Surrogate-model predictions

Within ML-r2SCAN+rVV10, Ba2BiSbO6(10-14)/BaF2(110) is found to have an interface separation energy of 0.6 J m-2.

Within ML-r2SCAN+rVV10, the Nb(110)–diamond-structured C(110) interface (remark: this method failed its lab check) is found to have a work of interfacial separation per unit area of 5.7 J m-2.

β-MoTe2(001)/AgI(110) was studied in ML-r2SCAN+rVV10 (remark: this method failed a lab check: work of separation), where its interface separation energy equals 0.2 J m-2.

Within ML-r2SCAN+rVV10, YFeO3(100)/GeSe(001) is found to have an interface separation energy of 0.8 J m-2.

CuMnAs(100)/Ti2AlC(0001) was studied in ML-r2SCAN+rVV10, where its interface separation energy equals 3.6 J m-2.

Within ML-r2SCAN+rVV10, P63/mmc Tl(0001) on Cmcm YSi(111) is found to have an interface separation energy of 1.2 J m-2.

I-43d Cu15Si4(110) on Fm-3m LaBi(100) was studied in ML-r2SCAN+rVV10, where its interface separation energy equals 1.8 J m-2.

Ti5Se4(100)/W5Si3(110) was studied in ML-r2SCAN+rVV10, where its interface separation energy equals 1.7 J m-2.

Pm-3m NdZn(110) on Fm-3m GeTe(111) was studied in ML-r2SCAN+rVV10 (remark: this method failed a lab check: work of separation), where its interface separation energy equals 1.7 J m-2.

Fm-3m HfB12(100) on Fm-3m MgSe(100) was studied in ML-r2SCAN+rVV10 (remark: this method failed a lab check: work of separation), where its interface separation energy equals 1 J m-2.

CuAl2(110)/Pb(100) was studied in ML-r2SCAN+rVV10, where its interface separation energy equals 1.3 J m-2.

ZrGe2(021)/MnO2(100) was studied in ML-r2SCAN+rVV10 (remark: this method failed a lab check: work of separation), where its interface separation energy equals 1.9 J m-2.

Within ML-r2SCAN+rVV10, YNiSb(110)/ScNiBi(110) is found to have an interface separation energy of 3.1 J m-2.

Pnma PdSi(101) on Fdd2 Y3Ge5(010) was studied in ML-r2SCAN+rVV10, where its interface separation energy equals 2 J m-2.

Within ML-r2SCAN+rVV10, Ta5Ge3(110)/BaAg5(0001) is found to have an interface separation energy of 2.5 J m-2.

P21/c Bi2O3(010) on P-3m1 Hf2N2S(01-11) was studied in ML-r2SCAN+rVV10, where its interface separation energy equals 0.7 J m-2.

Within ML-r2SCAN+rVV10, ZrRh3(100)/PtTe(0001) is found to have an interface separation energy of 2.4 J m-2.

Within ML-r2SCAN+rVV10, Rh(110)/PtIn2(111) is found to have an interface separation energy of 3.4 J m-2.

Within ML-r2SCAN+rVV10, Zr5Te6(10-10)/PtTe(0001) is found to have an interface separation energy of 0.5 J m-2.

the W(110)–CaMoO4(001) interface was studied in ML-r2SCAN+rVV10 (remark: this method failed a lab check: a work of adhesion's change between two substrates), where its work of interfacial separation per unit area equals 1.6 J m-2.

PdCoO2(0001)/Nb3Al2C(100) was studied in ML-r2SCAN+rVV10, where its interface separation energy equals 5.1 J m-2.

Within ML-r2SCAN+rVV10, P63mc GaN(0001)A on P-3m1 CaMg2N2(0001) is found to have an interface separation energy of 1.9 J m-2.

P63/mcm Nb5N6(10-10) on R-3m LiPb(11-20) was studied in ML-r2SCAN+rVV10, where its interface separation energy equals 2.2 J m-2.

Y2C(10-14)/AlN(11-20) was studied in ML-r2SCAN+rVV10 (remark: this method failed a lab check: work of separation), where its interface separation energy equals 3.1 J m-2.

ZnSe2(100)/Lu2SiO5(10-1) was studied in ML-r2SCAN+rVV10, where its interface separation energy equals 0.6 J m-2.

Within ML-r2SCAN+rVV10, I4/mmm Bi2O2Se(103) on Pm-3m RbGeI3(110) is found to have an interface separation energy of 0.2 J m-2.

Within ML-r2SCAN+rVV10, P-3m1 MgAl2C2(0001) on I4/mmm Bi2O2Se(101) is found to have an interface separation energy of 1 J m-2.

GaSb(110)/Rh2S3(010) was studied in ML-r2SCAN+rVV10, where its interface separation energy equals 1.4 J m-2.

Co2B(211)/Ag2BaSnSe4(001) was studied in ML-r2SCAN+rVV10 (remark: this method failed a lab check: work of separation), where its interface separation energy equals 1.6 J m-2.

Within ML-r2SCAN+rVV10, BaPd(010)/AlSb(110) (remark: this method failed a lab check: work of separation) is found to have an interface separation energy of 1 J m-2.

PtSb(10-10)/InN(11-20) was studied in ML-r2SCAN+rVV10 (remark: this method failed a lab check: work of separation), where its interface separation energy equals 1.2 J m-2.

Cu(100)/Os(10-11) was studied in ML-r2SCAN+rVV10, where its interface separation energy equals 4.4 J m-2.